Estimates, from a fitted model

For each compound: ML-estimated high-frequency relative permittivity; ML-estimated formation enthalpy [eV/atom]; ML-estimated polycrystalline shear modulus [GPa]; ML-estimated atomic volume [Å^3]; ML-estimated bulk modulus [GPa]
Gd2O4Zn: 4.0 -3.2 54 14.48 124
MgBi2S4: 9 -0.67 20.2 24.7 41.3
Pb0.14Hf0.86F4: 2.3 -3.7 34.9 13.01 61
Ca2Cl2NiO2: 3.7 -2.5 32.9 16.13 60
Ba4Ti2SnO10: 4.3 -3.1 58 14.90 112
Ba2Mg2In12O22: 3.9 -2.2 56 13.36 146
CoF10Sn2: 2.1 -2.5 23.8 13.56 27.8
Cd0.95Zn0.05O [Fm-3m, no. 225]: 5.2 -1.4 49.5 12.87 149